Surrogate-model predictions

- zinc-blende SiGe (space group F-43m), Fe_Ge-Ru_Ge pair, an ordered alloy: surrogate HSE06 (remark: shallow levels aren't counted) location of ε(+2/+1) above the valence band edge 0.31 eV